Output of a DFT surrogate for materials that may not exist

ML-r2SCAN meta-GGA run on MgHfTeO6 (space group P-6) finished: static dielectric constant ε0 = 16.1
ML-r2SCAN meta-GGA run on CaNi₂MoO₆ (space group #5) finished: shear elastic modulus = 48.0 GPa